Sc8IrAg2 (C2/m) | ML-DFT-r2SCAN | sunlight absorbed by an opaque piece 46.8 %
Hf2ZnAl3 (R-3m) | ML-DFT-r2SCAN | sunlight absorbed by an opaque piece 43.8 %
V4CrCo (P4/mmm, no. 123) | ML-DFT-r2SCAN | sunlight absorbed by an opaque piece 37.3 %
Pd2In5Zn2 (C2/m, no. 12) | ML-DFT-r2SCAN | sunlight absorbed by an opaque piece 23.3 %